# Approximate values from a learned model for real and hypothetical materials (not simulated directly)

compound, symmetry, case, method, remark, result
monoclinic C8H14O4, #14, "Mo_H center, growth conditions giving the lowest defect formation energy", ML-r2SCAN with HSE06 band edges, further charges may be stable, defect formation enthalpy with the Fermi energy at midgap 5.62 eV
trigonal CuScS2 (copper scandium sulfide), #156, "F_S center, growth conditions giving the lowest defect formation energy", ML-r2SCAN with HSE06 band edges, further charges may be stable, defect formation enthalpy with the Fermi energy at midgap 1.28 eV
rhombohedral Ge4TeSe3, #160, "H_i center, growth conditions giving the lowest defect formation energy", ML-r2SCAN+rVV10 with HSE06 band edges, further charges may be stable, defect formation enthalpy with the Fermi energy at midgap 1.46 eV
orthorhombic Zn4OS3, #31, "N_O center, growth conditions giving the lowest defect formation energy", ML-r2SCAN with HSE06 band edges, further charges may be stable, defect formation enthalpy with the Fermi energy at midgap 1.41 eV
rhombohedral CdGa4P4S, #160, "Sn_Ga center, growth conditions giving the lowest defect formation energy", ML-r2SCAN with HSE06 band edges, further charges may be stable, defect formation enthalpy with the Fermi energy at midgap 0.43 eV
cubic CdS2 (cadmium sulfide), #205, "Na_i center, growth conditions giving the lowest defect formation energy", ML-r2SCAN with HSE06 band edges, further charges may be stable, defect formation enthalpy with the Fermi energy at midgap 1.52 eV
NiO2, P-3m1, F on O's site, "an ML model of the study of a defect (r2SCAN+rVV10, against HSE06's band edges)", further charges may be stable, "defect formation energy (DFE) with E_F at the center of the band gap, under defect-favoring growth conditions 0.89 eV"
tetragonal SrCuBS4, #82, Ta_S center, "an ML model of the study of a defect (r2SCAN+rVV10, against HSE06's band edges)", further charges may be stable, "defect formation energy (DFE) with E_F at the center of the band gap, under defect-favoring growth conditions 5.40 eV"